According to ML-r2SCAN, NaZnHP2O7 (P-1) has a predicted E_gap of 5.44 eV.
At the ML-r2SCAN level, VKRb2F6 (P2_1/c, No. 14) shows a formation enthalpy of -3.19 eV/atom.